Estimates for ideal, clean interfaces

Compound & Functional & Remark & Work of separation [J/m²] \\
\hline
W2C(010)/Cu2ZnSiTe4(110) stack & ML-estimated r2SCAN+rVV10 & this method failed a lab check: work of separation & 1.89 \\
CoB(001)/InSb(110) stack & ML-estimated r2SCAN+rVV10 & this method failed a lab check: work of separation & 1.97 \\
R-3m Bi2Se3(0001) on R-3 ZnGeO3(0001) & ML-estimated r2SCAN+rVV10 & - & 0.38 \\
TiB2(0001)/ScGe(111) stack & ML-estimated r2SCAN+rVV10 & - & 3.53 \\